Machine-learning estimates, not calculations

Within ML-HSE06, interstitial Cu next to interstitial F in monoclinic HfO2 is found to have a binding energy at E_F = mid-gap of 0.64 eV.
Within estimated hybrid DFT (HSE06), a defect pair of an interstitial vanadium atom and Re substituting for Al in α-Al2O3 is found to have a complex binding energy ((Re_Al–vanadium_i)^{3+} from Re_Al^{+} + vanadium_i^{2+}, > 0 is attractive) of -0.33 eV.